amorphous hafnium silicon zirconium aluminum oxide (Hf0.76Si0.15Zr0.05Al0.04O1.98)
functional: ML-DFT (r2SCAN)
remark: a learned potential made the glass
static dielectric constant: 16.0

tetragonal Ir3Si (101) deposited on cubic YZn (100)
functional: ML-r2SCAN+rVV10
remark: this method failed a lab check
work of separation: 4.48 J m-2

K2BaCdBi2 in C2
functional: ML-r2SCAN+rVV10
predicted energy band gap: 0.34 eV

tetragonal HfSiS (001)/orthorhombic SrCO3 (101)
functional: ML-r2SCAN+rVV10 with HSE06 band edges
remark: this method failed a lab check
barrier height ΦBn: 3.57 eV

tetragonal InGaP2 (112) [zincblende (110)]/tetragonal AlInAs2 (001) [zincblende (100)] heterostructure
functional: ML-r2SCAN+rVV10 with HSE06 band edges
valence band discontinuity ΔEv (positive if higher in InGaP2): -0.20 eV

tetragonal BaO2 (001) deposited on trigonal BaZnO2 (0001)
functional: ML-r2SCAN+rVV10
remark: this method failed a lab check
work of separation: 0.92 J m-2

Th2SeI2 in R-3m
functional: ML-DFT (r2SCAN)
ρ(300 K): 105 μΩ-cm

LaAl2Ga6Te9Se in P-1
functional: ML-r2SCAN+rVV10
hole effective mass mh*: 1.00 m_e

SrIn4 in I4/mmm
functional: ML-DFT (r2SCAN)
elastic shear modulus: 13.9 GPa

Nb2Pt9Zn in P4/mmm
functional: ML-DFT (r2SCAN)
ΔHf: -0.62 eV per atom

amorphous (HfO<sub>2</sub>)<sub>0.693</sub>(La<sub>2</sub>O<sub>3</sub>)<sub>0.136</sub>(TiO<sub>2</sub>)<sub>0.17</sub>
functional: ML-DFT (r2SCAN)
remark: a learned potential made the glass
static dielectric constant: 21.5

In0.6875Al0.3125As/GaP0.5Sb0.5 on InAs0.75P0.25(001)
functional: ML-HSE06 + SOC
remark: this method failed a lab check
valence band discontinuity ΔEv (positive if higher in In0.6875Al0.3125As): -0.49 eV

K2SrCd2Se4 in P-43m
functional: ML-r2SCAN+rVV10
effective mass of electrons: 0.233 m_e

AlGaSb2 (001) covered by ZrNi3
functional: ML-r2SCAN with HSE06 band edges
remark: this method failed a lab check
barrier height ΦBn: 0.43 eV

a-P-S-Sn-Se (24 at.% S, 23 at.% Sn and 17 at.% Se, balance P)
functional: ML-r2SCAN+rVV10
remark: a learned potential made the glass
density: 4.00 g/cc

ZnO (000-1) covered by RhSi
functional: ML-r2SCAN with HSE06 band edges
remark: this method failed a lab check
barrier height ΦBn: 0.18 eV

Ta11VB12 in Pm
functional: ML-DFT (r2SCAN)
ΔHf: -0.85 eV per atom

SrAl3Ga3Pd2O12 in P1, T = 300 K
functional: ML-DFT (r2SCAN)
isotopically pure lattice thermal conductivity: 3.8 W/m-K

Tb5As3 in P4/mmm
functional: ML-DFT (r2SCAN)
ρ(300 K): 55 μΩ-cm

CsBa2NaHfSe7 in P63/m
functional: ML-r2SCAN+rVV10
hole effective mass mh*: 1.70 m_e

Fm-3m MgSe(100) on R-3m NaHoS2(0001)
functional: ML-r2SCAN+rVV10 with HSE06 band edges
remark: 4f levels left out
valence band discontinuity ΔEv (positive if higher in MgSe): -1.16 eV

CsV4Se8O24Cl in I4, (1 1 2) surface plane
functional: ML-DFT (r2SCAN)
adsorption energy E_ads of H at the r2SCAN level: -0.78 eV

C32H40N2O4 in P1
functional: ML-hybrid DFT (HSE06)
predicted energy band gap: 3.93 eV

LaCuO2 in P63/mmc, T = 300 K
functional: ML-DFT (r2SCAN)
isotopically pure lattice thermal conductivity: 13.2 W/m-K

CrB-type TaB (001)/orthorhombic AgCu2PS4 (110)
functional: ML-r2SCAN+rVV10 with HSE06 band edges
remark: this method failed a lab check
barrier height ΦBn: 1.57 eV

ordered In0.875Al0.125Sb in F-43m
functional: ML-r2SCAN+rVV10
predicted energy band gap: 0.30 eV

Sr2AgInP2 in P-6m2
functional: ML-DFT (r2SCAN)
ΔHf: -0.86 eV per atom

Cu3Au(111) on LaScO3(001) (orthorhombic perovskite structure)
functional: ML-r2SCAN+rVV10
remark: this method failed a lab check
work of separation: 1.13 J m-2

Ni3Pt13 in Im-3m
functional: ML-optB86b-vdW
ΔHf: -0.03 eV per atom

zircon-type ZrSiO4 (100)/hexagonal CdS (10-10) heterostructure
functional: ML-r2SCAN+rVV10 with HSE06 band edges
valence band discontinuity ΔEv (positive if higher in ZrSiO4): -2.60 eV

a-Te-Ge-Sb (14 at.% Ge and 13 at.% Sb, balance Te)
functional: an ML model of a learned potential
density: 5.68 g/cc

Zr5Cr5Ge6N12 in P-1
functional: ML-DFT (r2SCAN)
elastic shear modulus: 97 GPa